Output of a DFT surrogate for known or invented materials (not simulated directly):

When cerium(III) sulfide (Pnma) (300 K) is calculated with ML-DFT-r2SCAN, the constant-volume volumetric heat capacity ρc_v is 1.60 MJ/(m³ K).

When KTlCdF4 (I4mm) (300 K) is calculated with ML-r2SCAN+U, the constant-volume volumetric heat capacity ρc_v is 2.10 MJ/(m³ K).

We ran ML-DFT-r2SCAN on BaNbF7 (Pa-3) (at 300 K) and found that its constant-volume volumetric heat capacity ρc_v is 2.48 MJ/(m³ K).

When RbScGeSe3 (P2_1/m) (300 K) is calculated with ML-r2SCAN+rVV10, the constant-volume volumetric heat capacity ρc_v is 1.42 MJ/(m³ K).

When NaPdSbS4 (I4/mcm) (300 K) is calculated with ML-DFT-r2SCAN, the constant-volume volumetric heat capacity ρc_v is 1.54 MJ/(m³ K).

We ran ML-r2SCAN+U on CdMnGe2S6 (C2/c) (at 300 K) and found that its constant-volume volumetric heat capacity ρc_v is 1.73 MJ/(m³ K).

When Tl6Ag6Te2Se9S (P2_1) (300 K) is calculated with ML-DFT-r2SCAN, the constant-volume volumetric heat capacity ρc_v is 1.42 MJ/(m³ K).

We ran ML-DFT-r2SCAN on Tl2RhAlO6 (P2_1/c) (300 K) and found that its constant-volume volumetric heat capacity ρc_v is 2.94 MJ/(m³ K).

When Mn3PtS8 (R-3m) (300 K) is calculated with ML-r2SCAN+rVV10, the constant-volume volumetric heat capacity ρc_v is 1.91 MJ/(m³ K).

We ran ML-r2SCAN+U on BeNi(SeO4)2 (R-3) (at 300 K) and found that its constant-volume volumetric heat capacity ρc_v is 2.45 MJ/(m³ K).

When Ca2SCd2P3 (C2) (300 K) is calculated with ML-DFT-r2SCAN, the constant-volume volumetric heat capacity ρc_v is 1.67 MJ/(m³ K).

We ran ML-DFT-r2SCAN on BaLiSc2Al2N5 (P3m1) (at 300 K) and found that its constant-volume volumetric heat capacity ρc_v is 2.53 MJ/(m³ K).